Surrogate-model predictions

compound, method, remark, work of separation [J/m²]
Pm-3m CuAu3(111) on P6222 NbGe2(0001), surrogate r2SCAN+rVV10, -, 2.55
CuAu(101) deposited on AlF3(11−20) (rhombohedral trifluoride structure), surrogate r2SCAN+rVV10, this method failed a lab check: a work of adhesion's change between two substrates, 0.31
Pm-3m MgAg(100) on P-3m1 CaCd2Sb2(0001), surrogate r2SCAN+rVV10, this method failed a lab check: work of separation, 1.18
Pd(001) on B-ended ReB2(0001) (rhenium diboride structure), surrogate r2SCAN+rVV10, "this method has passed no lab check, and failed one on pairs that react", 3.44
TaSi2(0001)/PaN(111) stack, surrogate r2SCAN+rVV10, -, 3.89
In(101)/ThO2(111) stack, surrogate r2SCAN+rVV10, this method failed a lab check: work of separation, 0.61
YGe(001)/IrO2(101) stack, surrogate r2SCAN+rVV10, -, 3.17
Ru(0001) deposited on Li3PO4(010) (lithiophosphate structure), surrogate r2SCAN+rVV10, this method failed a lab check: a work of adhesion's change between two substrates, 0.84
Pt(111)/CaAg(010) stack, surrogate r2SCAN+rVV10, -, 3.07
Pnma Ni2Ge(100) on P-3m1 La2O3(01-11), surrogate r2SCAN+rVV10, this method failed a lab check: work of separation, 1.3
TaC(100)/HfB2(10-11) stack, surrogate r2SCAN+rVV10, -, 2.71
YGe(010)/Mg4Nb2O9(0001) stack, surrogate r2SCAN+rVV10, this method failed a lab check: work of separation, 1.28